Estimates, from a fitted model

ML-estimated heat of formation [eV/atom]:
Pca21 CsClO2Br2 is -0.69
La1 N2 is -1.05
Ho1 P2 Tb1 is -1.75
Br6 K2 S1 is -0.91
I4/mmm Gd2Mg is -0.11
SrH4Br2O2 is -1.55
DyInO3 (dysprosium indate) is -2.92
Ga1 Pt1 Se1 (Pca21, #29) is -0.66
C1 Cu2 is 0.46
As1 Co1 O4 is -1.34
Nb1 Ni5 is -0.22
SrSiF6 is -3.81
Cl7 K2 Ta1 is -1.91
Br6 Na1 Nd1 Rb2 is -2.11
B1 Ti4 is -0.32
Bi2 Zn3 is -0.02
Mg2Si0.98Ge0.02O4 is -3.19
Br1 O1 Y1 is -3.31
CrSO4 is -1.83
MgSeO4 (magnesium selenate) is -1.67
Ir5 Te1 is 0.11
MoN2 (molybdenum dinitride) is -0.25
Ca1 F12 Sb2 is -2.74
Ca1 Ir1 Mg3 O6 is -2.51